| compound | space group | case | theory | remark | transition level above valence band (+1/0) [eV] |
|---|---|---|---|---|---|
| SrAuSF | #67 | Sr_Au | ML-DD-RSH-CAM | further charges may be stable | 2.42 |
| CuZrO3 | Pc | interstitial Zr | ML-r²SCAN with HSE06 band edges | further charges may be stable | 2.43 |
| Ba₄Zn₇HgP₈ | #23 | Pᵢ | ML-HSE06 | further charges may be stable | 0.48 |
| SrY₂O₄ | #227 | Br_O | ML-HSE06 | further charges may be stable | 5.02 |
| LaNbO4 | I41/a | Hf on La's site | ML-HSE06 | further charges may be stable | 4.70 |
| Au₃TmO₆ | #2 | Au_Tm | ML-HSE06 | further charges may be stable; 4f levels left out | 0.55 |
| BeCd₂Te₂Se | #36 | Zn_Cd | ML-r²SCAN+rVV10 with HSE06 band edges | further charges may be stable | 0.01 |
| Sr₃Ga₂O₆ | #139 | La_Sr | ML-HSE06 | further charges may be stable | 2.89 |